compound & space group & case & method & result \\
\hline
PdIrP & Fm-3m & (111) surface & ML-r²SCAN & DFT-r2SCAN adsorption energy of atomic oxygen 1.04 eV \\
dizirconium carbide & P-3m1, No. 164 & (10-12)-oriented surface & ML-RPBE & CO adsorption energy using the revised PBE functional of Hammer, Hansen and Nørskov -3.08 eV \\
Al8V3AsO19 & P-1, No. 2 & (1-11)-oriented surface & an ML model of the study of adsorption in HSE06 (starting from r2SCAN's structures) & HSE06 adsorption energy of OH -0.31 eV \\
GdScSi & I4/mmm, No. 139 & (100)-oriented surface & ML-r²SCAN & *CH3 adsorption energy ΔE from r2SCAN -0.38 eV \\
CuHg3 & P63/mcm, No. 193 & (11-22)-oriented surface & an ML model of the study of adsorption in HSE06 (starting from r2SCAN's structures) & ΔE_N* (HSE06) 2.40 eV \\
BaPdGa3 & Cmcm, No. 63 & (010)-oriented surface & ML-BEEF-vdW, on RPBE's structures & CO adsorption energy (BEEF-vdW) -0.58 eV \\
BaAg2SiTeSe3 & P1, No. 1 & (010)-oriented surface & an ML model of the study of adsorption in HSE06+D4 (starting from r2SCAN's structures) & H* adsorption energy ΔE_ads (hybrid DFT, HSE06+D4) 0.99 eV \\
ZnFe2Al & Fm-3m, No. 225 & (111)-oriented surface & an ML model of the study of adsorption in HSE06 (starting from r2SCAN+rVV10's structures) & ΔE_S* (HSE06) -2.14 eV \\
Fe2Si & Fddd & (103) surface & ML-RPBE & nitrogen adsorption energy calculated with the RPBE functional -0.44 eV \\
MnCo2Ir6 & Cmcm, No. 63 & (151)-oriented surface & ML-RPBE & oxygen adsorption energy calculated with the RPBE functional 0.23 eV \\
PtInCa & F-43m, No. 216 & (111)-oriented surface & ML-RPBE & CH3 adsorption energy using the revised PBE functional of Hammer, Hansen and Nørskov 0.79 eV \\
copper(II) tantalate & P-1, No. 2 & (101)-oriented surface & ML-r²SCAN & DFT-r2SCAN adsorption energy of atomic nitrogen 2.78 eV \\
C9H8MnO8 & P-1, No. 2 & (01-1)-oriented surface & ML-RPBE & OH adsorption energy using the revised PBE functional of Hammer, Hansen and Nørskov 0.60 eV \\
Nb3PTe3 & P63/m, No. 176 & (10-10)-oriented surface & ML-r²SCAN & *NH3 adsorption energy ΔE from r2SCAN -1.33 eV \\
SmV4Sn6 & I-42m, No. 121 & (001)-oriented surface & ML-RPBE & hydrogen adsorption energy calculated with the RPBE functional -0.35 eV \\
ordered Mg0.5Hg0.5GeP2 & I-4, No. 82 & (100)-oriented surface & ML-RPBE & OOH adsorption energy using the revised PBE functional of Hammer, Hansen and Nørskov 2.93 eV \\
Co2Pb & P21/c, No. 14 & (010)-oriented surface & an ML model of the study of adsorption in HSE06+D4 (starting from r2SCAN's structures) & H* adsorption energy ΔE_ads (hybrid DFT, HSE06+D4) -0.32 eV \\
Ir4B & P21/m, No. 11 & (102)-oriented surface & ML-RPBE & OH adsorption energy using the revised PBE functional of Hammer, Hansen and Nørskov 0.05 eV \\
ferric arsenate & P21/c, No. 14 & (11-1)-oriented surface & an ML model of the study of adsorption in HSE06 (starting from r2SCAN's structures) & HSE06 adsorption energy of OH 2.00 eV \\
NiFe & Pnma, No. 62 & (011)-oriented surface & ML-r²SCAN & DFT-r2SCAN adsorption energy of atomic sulfur -2.22 eV \\
Tb2Al2Ge3 & Pmmm, No. 47 & (111)-oriented surface & ML-RPBE & hydrogen adsorption energy calculated with the RPBE functional -0.16 eV \\
Sm3Ru2GaGe2 & Cmcm, No. 63 & (010)-oriented surface & ML-r²SCAN & *OH adsorption energy ΔE from r2SCAN -1.98 eV \\
V3GaH2 & Ama2, No. 40 & (010)-oriented surface & ML-RPBE & NH adsorption energy using the revised PBE functional of Hammer, Hansen and Nørskov -0.92 eV \\
LaAcO2Te & Cmcm, No. 63 & (010)-oriented surface & ML-RPBE & hydrogen adsorption energy calculated with the RPBE functional 0.84 eV \\
CaMn2Al2 & P4/nmm, No. 129 & (001)-oriented surface & an ML model of the study of adsorption in HSE06 (starting from r2SCAN's structures) & ΔE_H* (HSE06) -0.52 eV \\
La2RhPdP2 & P-6m2 & (11-22) surface & ML-RPBE & hydrogen adsorption energy calculated with the RPBE functional -0.47 eV \\
Ba2Be2Fe2O7 & P312, No. 149 & (0001)-oriented surface & an ML model of the study of adsorption in HSE06+D4 (starting from r2SCAN's structures) & F* adsorption energy ΔE_ads (hybrid DFT, HSE06+D4) -0.13 eV \\
ordered Na0.875Li0.125 & R3m, No. 160 & (0001)-oriented surface & ML-r²SCAN & DFT-r2SCAN adsorption energy of atomic hydrogen -0.22 eV \\
mercury selenide & P63mc, No. 186 & (10-10)-oriented surface & an ML model of the study of adsorption in HSE06+D4 (starting from r2SCAN's structures) & ΔE_ads(CO) at the HSE06-D4 level -0.15 eV \\
ZnGa & R-3m, No. 166 & (10-17)-oriented surface & an ML model of the study of adsorption in HSE06 (starting from r2SCAN's structures) & ΔE_C* (HSE06) 4.07 eV \\
Pd2CuAu & R-3m & (0001) surface & ML-RPBE & hydrogen adsorption energy calculated with the RPBE functional 0.03 eV \\
Co9Ir6Ru14Pt21 & I4/mmm, No. 139 & (001)-oriented surface & ML-RPBE & hydrogen adsorption energy calculated with the RPBE functional -0.26 eV \\